crystal & space group & method & shear modulus [GPa] \\
\hline
V$_3$Zn$_2$Ni & #123 & ML-DFT (r2SCAN) & 67 \\